Neural-network predictions (not calculations):

Calculations on a-GeSbTe (atomic ratio Ge:Sb:Te = 20:43:37) with an ML model of a learned potential yield a density of 5.87 g/cm³.
Calculations on amorphous As18Ge15Te54Se13 with an ML model of a learned potential yield a density of 5.09 g/cm³.